These calculated values have been blurred a little, so none is exact

When the Sc_Hf-V_O complex in monoclinic HfO2 is calculated with approximate HSE06, the defect-pair binding energy for Sc_Hf(0) + v_O(+2) → Sc_Hf–v_O(+2) is 0.55 eV.

When a complex of a hydrogen atom at an interstitial site and a hydrogen interstitial in theta-Al2O3 (C2/m) is calculated with approximate HSE06, the binding energy with the Fermi level at mid-gap is 0.02 eV.

When a single Mg atom replacing Ga adjacent to a single Mg atom replacing Ga in wurtzite GaN (P63mc) is calculated with approximate HSE06, the binding energy (positive if they attract) (between neutral defects) is 0.05 eV.

We ran approximate HSE06 on substitutional Al on the Si sublattice next to C replacing a Si atom in c-Si and found that its binding energy at E_F = mid-gap is 0.9 eV.

When a vacancy on the C sublattice adjacent to a vacant Si site in 3C-SiC is calculated with approximate HSE06, the thermodynamic 0/-1 level above the valence band is 2.11 eV.